Surrogate-model predictions

Cmcm CaSO4 (001) deposited on P42/nmc HfO2 (101) by ML-predicted r²SCAN+rVV10 => work of separation per unit area 0.9 J m⁻²
R-3m LiPb (11-20) deposited on Pm-3m NbO (100) by ML-predicted r²SCAN+rVV10 => work of separation per unit area 2.02 J m⁻²